Moreover, Na₂ZrH₆O₆ (R3̄, no. 148) has an ML-estimated lattice parameter c of 11.1 Å.